None of the values below was calculated or measured; each is a machine-learned estimate of what the named method would yield. Some random noise has been added.

Note that the ML-predicted DFT (r2SCAN) segregation energy for tantalum carbide on germanium (110) with a single W interstitial at the interface (remark: an idealized interface) is -3.4 eV.
For an interface between iron germanide and germanium (110) containing an interstitial Hf atom (remark: an idealized interface), the segregation energy (minimum dopant energy over interface sites minus its energy within the semiconductor) expected from ML-predicted DFT (r2SCAN) is about -4.2 eV.
Entry for trimolybdenum silicide on silicon (110) with interstitial Fe at the interface (remark: an idealized interface): ML-predicted DFT (r2SCAN) bulk-to-interface segregation energy = -3.34 eV.
ML-predicted DFT (r2SCAN) predicts the segregation energy (best interface site versus semiconductor bulk, negative values favour pile-up) for the Bi_Si substitutional defect at an interface site in the Hf$_{5}$Ge$_{3}$ (Mn5Si3 type)/SiGe (110) stack (remark: an idealized interface) to be about -1.2 eV.
Evaluating the segregation energy for bismuth on silicon (001) with an interstitial Fe atom at the interface (remark: an idealized interface) with ML-predicted DFT (r2SCAN) gives about -0.97 eV.
With the ML-predicted DFT (r2SCAN) functional, the segregation energy for an extra H atom between lattice sites at the interface that SiGe (001) forms with nickel antimonide (remark: an idealized interface) works out to -1.88 eV.
In ML-predicted DFT (r2SCAN), the minimum segregation energy (interface minus semiconductor interior, at the most favourable site) associated with a single W interstitial at the rhodium/germanium (110) interface (remark: an idealized interface) is about -4.3 eV.
For the solute segregation energy (energy with the dopant at its preferred interface site less that with it in the semiconductor) of the palladium/silicon (111) interface with the O interstitial (remark: an idealized interface), ML-predicted DFT (r2SCAN) yields about -0.5 eV.
The interfacial segregation energy for an interstitial Cr atom at the interface that SiGe (001) forms with osmium (hcp) (remark: an idealized interface), according to ML-predicted DFT (r2SCAN), is -1.9 eV.
Estimated segregation energy (minimum dopant energy over interface sites minus its energy within the semiconductor) for Sb occupying one Si site placed at the Pt$_{3}$In-on-silicon (001) interface (remark: an idealized interface) (ML-predicted DFT (r2SCAN)): about -0.90 eV.
ML-predicted DFT (r2SCAN) predicts the segregation energy per atom (most stable interface position minus a position inside the semiconductor) for interstitial Zn at the interface between Sc$_{5}$Sn$_{3}$ and silicon (001) (remark: an idealized interface) to be -2.2 eV.
For a system consisting of a substitutional Ge atom at the interface of ditantalum boride on silicon (110) (remark: an idealized interface), the ML-predicted DFT (r2SCAN) energy of segregation (dopant at the optimal interface site minus dopant in the semiconductor) is about 0.0 eV.
The short answer is that the ML-predicted DFT (r2SCAN) segregation energy (dopant energy at the best interface site minus that inside the semiconductor) for the palladium monogermanide (MnP type)/germanium (111) heterointerface hosting Na at an interstitial site (remark: an idealized interface) is about -1.8 eV.
With ML-predicted DFT (r2SCAN), the segregation energy (best interface site versus semiconductor bulk, negative values favour pile-up) for the Y$_{5}$Sn$_{3}$/silicon (001) heterointerface hosting Co at an interstitial site (remark: an idealized interface) is about -2.09 eV.
According to ML-predicted DFT (r2SCAN), the interfacial segregation energy for interstitial Li at the lanthanum (fcc)/silicon (001) interface (remark: an idealized interface) equals -0.4 eV.
ML-predicted DFT (r2SCAN) segregation energy (energy change on moving the dopant from inside the semiconductor to its most stable interface site) for interstitial Zn at the interface of silicon (110) with an overlayer of molybdenum (remark: an idealized interface): about -2.4 eV.
For the segregation energy per atom (most stable interface position minus a position inside the semiconductor) of Si occupying one Ge site at the junction of pentaniobium trisilicide and germanium (001) (remark: an idealized interface), ML-predicted DFT (r2SCAN) yields -0.3 eV.
Question: For a substitutional Al atom at the scandium monogermanide/silicon (110) interface (remark: an idealized interface), what is the segregation energy (negative when the best interface site is more stable than a site inside the semiconductor) in ML-predicted DFT (r2SCAN)? Answer: -1.4 eV.
